Machine-learning estimates, not calculations

ML-predicted r²SCAN+rVV10 gives YMg(110) [Pm-3m] on top of YScO<sub>3</sub>(100) [Pnma] (remark: this method failed a lab check: work of separation) a work of separation of 1.98 J/m².
ML-predicted r²SCAN+rVV10 gives NiAl(110) [Pm-3m] on top of HfRu(111) [Pm-3m] a work of separation of 4.12 J/m².
ML-predicted r²SCAN+rVV10 predicts that In(101) [I4/mmm] on top of CaP(10-10) [P-62m] (remark: this method failed a lab check: work of separation) has a work of separation of 1.12 J/m².
ML-predicted r²SCAN+rVV10 predicts that Cmcm LaRh(010) on R-3m Ba3Nb2O8(01-12) (remark: this method failed a lab check: work of separation) has a work of separation of 0.84 J/m².